{"compound": "amorphous Li2O–SiO2–TiO2 (34.2 mol% Li2O, 49.7 mol% SiO2, 16.1 mol% TiO2)", "method": "ML-r2SCAN+rVV10", "remark": "a learned potential made the glass", "Young's modulus (Y) [GPa]": 76}
{"compound": "amorphous Co55Mo10B35 (at.%)", "method": "ML-r²SCAN", "remark": "a learned potential made the glass; the modulus is about 15% above a fully relaxed glass's", "Young's modulus (Y) [GPa]": 221}
{"compound": "amorphous Ta70Nb22B8 (at.%)", "method": "ML-r²SCAN", "remark": "a learned potential made the glass; the modulus is about 15% above a fully relaxed glass's", "Young's modulus (Y) [GPa]": 141}
{"compound": "amorphous Hf22C78 (at.%, 2.043 g/cc)", "method": "ML-r2SCAN+rVV10", "remark": "a learned potential made the glass", "Young's modulus (Y) [GPa]": 181}
{"compound": "amorphous ZnO–GeO2–WO3 (80 mol% ZnO, 11 mol% GeO2, 9 mol% WO3)", "method": "ML-r2SCAN+rVV10", "remark": "a learned potential made the glass", "Young's modulus (Y) [GPa]": 82}
{"compound": "amorphous Si53Ni34Al13 oxide", "method": "ML-r2SCAN+rVV10", "remark": "a learned potential made the glass", "Young's modulus (Y) [GPa]": 77}
{"compound": "amorphous Ti0.98Y0.02O1.68N0.21", "method": "ML-r2SCAN+rVV10", "remark": "a learned potential made the glass", "Young's modulus (Y) [GPa]": 137}
{"compound": "amorphous Fe69Y22B9 (at.%)", "method": "ML-r²SCAN", "remark": "a learned potential made the glass; the modulus is about 15% above a fully relaxed glass's", "Young's modulus (Y) [GPa]": 86}
{"compound": "amorphous Si86Fe14 oxide", "method": "ML-r2SCAN+rVV10", "remark": "a learned potential made the glass", "Young's modulus (Y) [GPa]": 66}
{"compound": "amorphous SnO2–MgO–ZrO2–Ga2O3 (42.3 mol% SnO2, 40.2 mol% MgO, 14.4 mol% ZrO2, 3.1 mol% Ga2O3)", "method": "ML-r2SCAN+rVV10", "remark": "a learned potential made the glass", "Young's modulus (Y) [GPa]": 131}
{"compound": "amorphous Ga40In22Zn20Sn18 oxide", "method": "ML-r2SCAN+rVV10", "remark": "a learned potential made the glass", "Young's modulus (Y) [GPa]": 113}
{"compound": "amorphous Ta26In20O54 (at.%, 2.755 g/cc)", "method": "ML-r2SCAN+rVV10", "remark": "a learned potential made the glass", "Young's modulus (Y) [GPa]": 145}
{"compound": "amorphous Ge35Si20Te45 (at.%)", "method": "ML-r2SCAN+rVV10", "remark": "a learned potential made the glass", "Young's modulus (Y) [GPa]": 33.1}
{"compound": "amorphous Sb82B18 oxynitride with 50% N", "method": "ML-r2SCAN+rVV10", "remark": "a learned potential made the glass", "Young's modulus (Y) [GPa]": 59}
{"compound": "amorphous Ga45Ge4Si12Te39 (at.%)", "method": "ML-r2SCAN+rVV10", "remark": "a learned potential made the glass", "Young's modulus (Y) [GPa]": 47.0}
{"compound": "amorphous TiO2–Al2O3–La2O3 (75.8 mol% TiO2, 15.5 mol% Al2O3, 8.7 mol% La2O3)", "method": "ML-r2SCAN+rVV10", "remark": "a learned potential made the glass", "Young's modulus (Y) [GPa]": 121}
{"compound": "amorphous Ta2O5–Al2O3–SiO2 (70.9 mol% Ta2O5, 10.9 mol% Al2O3, 18.2 mol% SiO2)", "method": "ML-r2SCAN+rVV10", "remark": "a learned potential made the glass", "Young's modulus (Y) [GPa]": 88}
{"compound": "amorphous Na37B14C15N34 (at.%, 2.835 g/cc)", "method": "ML-r2SCAN+rVV10", "remark": "a learned potential made the glass", "Young's modulus (Y) [GPa]": 151}
{"compound": "amorphous Ta2O5–BaO–ZrO2 (32.5 mol% Ta2O5, 50.3 mol% BaO, 17.2 mol% ZrO2)", "method": "ML-r2SCAN+rVV10", "remark": "a learned potential made the glass", "Young's modulus (Y) [GPa]": 63}
{"compound": "amorphous Ga18S78Te4", "method": "ML-r2SCAN+rVV10", "remark": "a learned potential made the glass", "Young's modulus (Y) [GPa]": 18.0}
{"compound": "amorphous Si0.54B0.42Sr0.04O0.7N0.7", "method": "ML-r2SCAN+rVV10", "remark": "a learned potential made the glass", "Young's modulus (Y) [GPa]": 108}
{"compound": "amorphous Si51B49 (2.179 g/cc)", "method": "ML-r2SCAN+rVV10", "remark": "a learned potential made the glass", "Young's modulus (Y) [GPa]": 139}
{"compound": "amorphous Al2O3–SiO2–Nb2O5 (45.5 mol% Al2O3, 48.5 mol% SiO2, 6.1 mol% Nb2O5)", "method": "ML-r2SCAN+rVV10", "remark": "a learned potential made the glass", "Young's modulus (Y) [GPa]": 109}
{"compound": "amorphous Ge40Si24S36 (at.%)", "method": "ML-r2SCAN+rVV10", "remark": "a learned potential made the glass", "Young's modulus (Y) [GPa]": 51.5}